Wherever a method is named below, the value is a machine-learned estimate of what it would give, not a calculation or measurement. Some random noise has been added.

In the case of substitutional nitrogen at the junction of Yb3Si5 and SiGe(001) (remark: an idealized interface), the segregation energy (best interface site versus semiconductor bulk, negative values favour pile-up) from ML-estimated DFT (r2SCAN) is -3.58 eV.
For one carbon atom in an interstitial position at the interface of Si(001) with an overlayer of YSb (rock salt) (remark: an idealized interface), the dopant segregation energy at the ML-estimated DFT (r2SCAN) level of theory is -2.19 eV.
In ML-estimated DFT (r2SCAN), the segregation energy per dopant atom associated with an interface between TiPt3 and Ge(001) containing substitutional sulfur on the Ge site (remark: an idealized interface) is -0.87 eV.
We report the ML-estimated DFT (r2SCAN) interfacial dopant segregation energy for tellurium on the Si sublattice at the Si(111) face beneath a layer of TaN (remark: an idealized interface) as -1.1 eV.
For a system consisting of zinc substituting for Si at an interface site in the ScRh3/Si(110) stack (remark: an idealized interface), the ML-estimated DFT (r2SCAN) best-site segregation energy is about -1.7 eV.
Q: What is the ML-estimated DFT (r2SCAN) interface segregation energy (lowest-energy interface site minus semiconductor bulk site) for sulfur substituting for Si at the Si(110) face beneath a layer of PtSn4 (relaxed from COD 1522862) (remark: an idealized interface)? A: -2.5 eV.
Note on sulfur on the Si sublattice placed at the ZrSi2 (C49)-on-SiGe(001) interface (remark: an idealized interface): segregation energy (negative when the best interface site is more stable than a site inside the semiconductor) with ML-estimated DFT (r2SCAN) is -2.22 eV.
The ML-estimated DFT (r2SCAN) functional places the interface segregation energy for one zinc atom in an interstitial position sitting between the CaGe (CrB type) film and the Ge(001) surface (remark: an idealized interface) at about -1.5 eV.
We report the ML-estimated DFT (r2SCAN) interface segregation energy (lowest-energy interface site minus semiconductor bulk site) for a single fluorine interstitial at an interface site in the Re (hcp)/Si(111) stack (remark: an idealized interface) as -1.1 eV.
